# Predictions of a model fitted to DFT for possibly hypothetical materials (not first-principles results)

ML-r2SCAN+U predicts that Lu2 O13 V4 in P2$_{1}$/c has a bulk elastic modulus of 70 GPa.

ML-DFT-r2SCAN predicts that a neutral Se vacancy defect (Vac$_{Se}$) in As2 Mg10 Se7 in Cmc2$_{1}$ (Se-rich) has a defect formation enthalpy ΔH$_{f}$ of 4.5 eV.

ML-DFT-r2SCAN gives Ta2 Ti3 W2 in C2/m a plasma frequency of 4.1 eV.

ML-r2SCAN+rVV10 gives amorphous Co56Ta32Ca12 oxide (remark: a learned potential made the glass) a ΔE$_{f}$ of -2.5 eV per atom.

ML-DFT-r2SCAN predicts that Ag1 As2 in P2$_{1}$/c (remark: without LO-TO splitting) has an ω$_{max}$(Γ) of 258 cm^-1.

ML-HSE06 on a learned potential's paths predicts that migration of the O vacancy in Bi2 O4 Zn1 in P4/ncc (ion charge: -2, path: the easiest) has a migration barrier E$_{m}$ of 0.5 eV.

ML-r2SCAN+rVV10 with HSE06 band edges predicts that tetragonal K2PtCl4(111) covered by cubic AuZn(100) (remark: this method failed a lab check) has a Schottky barrier Φ$_{n}$ of 0.7 eV.

ML-r2SCAN+rVV10 gives amorphous Ni62Ba20Hf18 oxide (remark: a learned potential made the glass) a mass per unit volume of 6.5 g/cm³.